Machine-learning estimates, not calculations

Calculations on cubic NdMg2(111) deposited on rhombohedral Ca2Pt3O8(0001) with estimated r2SCAN+rVV10 (remark: this method failed a lab check: work of separation) yield a work of separation of 2.9 J/m².
Calculations on hexagonal WSe2(0001) deposited on rhombohedral Bi2Te3(0001) with estimated r2SCAN+rVV10 yield a work of separation of 0.3 J/m².
With estimated r2SCAN+rVV10, we obtain for cubic AcH2(110) deposited on trigonal BaMg2P2(0001) (remark: this method failed a lab check: work of separation) a work of separation of 1 J/m².
Calculations on Pm-3m ZrRu(100) on C2/m TaSb2(20-1) with estimated r2SCAN+rVV10 yield a work of separation of 2.9 J/m².
Calculations on Fm-3m NiSi2(111) on P6/mmm YCu5(0001) with estimated r2SCAN+rVV10 yield a work of separation of 3 J/m².
Calculations on cubic CdSe(110) deposited on tetragonal AgAlTe2(110) with estimated r2SCAN+rVV10 yield a work of separation of 0.9 J/m².
Calculations on tetragonal Sr2TiO4(001) deposited on cubic AlAs(110) with estimated r2SCAN+rVV10 yield a work of separation of 1.1 J/m².
Calculations on trigonal PtSe2(0001) deposited on tetragonal Ta2B(211) with estimated r2SCAN+rVV10 yield a work of separation of 1.9 J/m².
With estimated r2SCAN+rVV10, we obtain for cubic Co2MnSi(110) deposited on cubic NbIr3(100) a work of separation of 5.2 J/m².
With estimated r2SCAN+rVV10, we obtain for cubic HfRu(100) deposited on cubic HfW2(110) a work of separation of 5.6 J/m².
Calculations on monoclinic Ca3WO6(10-1) deposited on tetragonal Ga2AsP(100) [zincblende (110)] with estimated r2SCAN+rVV10 yield a work of separation of 1.2 J/m².
With estimated r2SCAN+rVV10, we obtain for cubic YPt3(111) deposited on GaSe(0001) [P63/mmc] (remark: this method failed a lab check: work of separation) a work of separation of 0.8 J/m².
With estimated r2SCAN+rVV10, we obtain for tetragonal Ta2B(101) deposited on orthorhombic CuSbS2(001) (remark: this method failed a lab check: work of separation) a work of separation of 3.6 J/m².
With estimated r2SCAN+rVV10, we obtain for I4/mmm WSi2(101) on P63/mmc V2AlC(0001) a work of separation of 4.6 J/m².
Calculations on I41/amd Sn(100) on I4/mmm CaO2(001) with estimated r2SCAN+rVV10 (remark: this method failed a lab check: work of separation) yield a work of separation of 0.5 J/m².
Calculations on cubic NdCd(100) deposited on cubic Nb(110) with estimated r2SCAN+rVV10 yield a work of separation of 2.9 J/m².